ML-r²SCAN+rVV10 gives C4H10BaN8O6 (P-1) a hole mass of 12.6 m_e.